Surrogate-model predictions for known or invented materials

With ML-r2SCAN, we obtain for Ca₄BiSb₃ [P3m1] a permittivity at 633 nm (ε1) of 13.2.
With ML-r2SCAN, we obtain for YMgFe₄ [F4̄3m] a permittivity at 633 nm (ε1) of -5.4.
Calculations on La2Rh3MgSi4 [P-4m2] with ML-r2SCAN yield a permittivity at 633 nm (ε1) of -2.8.
With ML-r2SCAN, we obtain for Hf₃NiIr₂GaIn₂ [Amm2] a permittivity at 633 nm (ε1) of 8.4.
Calculations on Mg₈Sn₃₀BN [I4mm] with ML-r2SCAN yield a permittivity at 633 nm (ε1) of -13.1.
Calculations on InTaRh₂ [P4/mmm] with ML-r2SCAN yield a permittivity at 633 nm (ε1) of 1.6.
With ML-r2SCAN, we obtain for Sn₅AgFe₄ [P4/mmm] a permittivity at 633 nm (ε1) of -4.4.
With ML-r2SCAN, we obtain for Sc₆GaSb [Amm2] a permittivity at 633 nm (ε1) of 0.2.